formula & space group & functional & elastic constant (C11) [GPa] \\
\hline
NiAuCu2 & C2/m & ML-r2SCAN & 243 \\
WCuRhPt & No. 119 & ML-r2SCAN & 359 \\
EuCu$_{4}$In & No. 216 & ML-r2SCAN & 140 \\
TaIrSe$_{4}$ & No. 8 & ML-r2SCAN+rVV10 & 88 \\
CrMoIn4 & Pmmm & ML-r2SCAN & 144 \\
CaSrIr2Al & Imm2 & ML-r2SCAN & 154 \\
Sc$_{5}$Sr$_{3}$Mn & No. 193 & ML-r2SCAN & 54 \\
YMgNiFeO6 & Pc & ML-r2SCAN+U & 295 \\
PdGe$_{5}$ & No. 123 & ML-r2SCAN & 134 \\
Li$_{4}$Zr$_{2}$Se$_{4}$SO & No. 156 & ML-r2SCAN & 116 \\
Zn$_{3}$CuON$_{2}$ & No. 123 & ML-r2SCAN & 226 \\
ZrTiRh & No. 139 & ML-r2SCAN & 240 \\
Ba$_{2}$VS$_{4}$ & No. 139 & ML-r2SCAN & 100 \\
Ti$_{2}$Ta$_{2}$NbN$_{5}$ & No. 160 & ML-r2SCAN & 596 \\
Li$_{9}$Mn$_{10}$O$_{20}$ & No. 1 & ML-r2SCAN+U & 222 \\
Ti$_{2}$W$_{2}$C$_{3}$ & No. 65 & ML-r2SCAN & 514 \\
La3Al2As2 & Immm & ML-r2SCAN & 126 \\
As(O2)2 & C2 & ML-r2SCAN & 72 \\
Ni$_{4}$CuSi & No. 12 & ML-r2SCAN & 312 \\
Ba$_{6}$Si$_{2}$OS & No. 14 & ML-r2SCAN+rVV10 & 55 \\
YMoIr$_{6}$ & No. 123 & ML-r2SCAN & 527 \\
Mg$_{20}$Al$_{3}$Ni$_{8}$Sn & No. 166 & ML-r2SCAN & 125 \\
Ce$_{2}$BiO$_{2}$ & No. 139 & ML-r2SCAN & 129 \\
Fr$_{2}$MgFe(CN)$_{6}$ & No. 225 & ML-r2SCAN & 119 \\